| compound | theory | barrier height ΦBn [eV] |
|---|---|---|
| indium(101) on top of rutile-structured magnesium fluoride (101) | ML-r2SCAN+rVV10 with HSE06 band edges | 2.68 |
| copper(001) on top of rutile-structured magnesium fluoride (100) | ML-r2SCAN+rVV10 with HSE06 band edges | 2.56 |
| thallium(0001) on top of Sn-terminated orthorhombic perovskite-structured calcium stannate (010) | ML-r2SCAN+rVV10 with HSE06 band edges | 1.14 |
| hafnium(0001) on top of silicon carbide (101̄0) (4H type) | ML-r2SCAN+rVV10 with HSE06 band edges | 1.41 |
| silver(111) on top of boron nitride (0001) (layered boron nitride type) | ML-r2SCAN+rVV10 with HSE06 band edges | 2.97 |
| CuZn(110) on top of sinoite-structured disilicon dinitride oxide (010) | ML-r2SCAN+rVV10 with HSE06 band edges | 4.20 |
| silver(111) on top of rutile-structured tin dioxide (110) | ML-r2SCAN+rVV10 with HSE06 band edges | -0.28 |
| Hf(0001) on ZrSiO4(101) (zircon structure) | ML-r2SCAN+rVV10 with HSE06 band edges | 1.84 |
| rhodium(001) on top of bixbyite-structured yttrium oxide (110) | ML-r2SCAN+rVV10 with HSE06 band edges | 2.64 |
| thallium(0001) on top of wurtzite-structured zinc oxide (101̄0) | ML-r2SCAN+rVV10 with HSE06 band edges | -0.03 |
| aluminum(001) on top of rock salt-structured calcium oxide (110) | ML-r2SCAN+rVV10 with HSE06 band edges | 1.25 |
| indium(101) on top of γ-LiAlO2-structured lithium aluminate (100) | ML-r2SCAN+rVV10 with HSE06 band edges | 2.12 |